Estimates from a network trained on simulations for real and hypothetical materials.

At the ML-r²SCAN level, NiVTcO7 in #55 (for T = 300 K) shows a lattice thermal conductivity (c) of 2.47 W/(m K).